Estimated by a model fitted to DFT

## Rh(001) on Zr-ended SrZrO3(010) (orthorhombic perovskite structure)
estimated r2SCAN+rVV10 results
remark: this method failed a lab check: a work of adhesion's change between two substrates
work of interfacial separation per unit area: 1.71 J m-2

## I4/mmm VNi3(101) on Cmc21 Bi2SiO5(110)
estimated r2SCAN+rVV10 results
remark: this method failed a lab check: work of separation
interface separation energy: 2.84 J m-2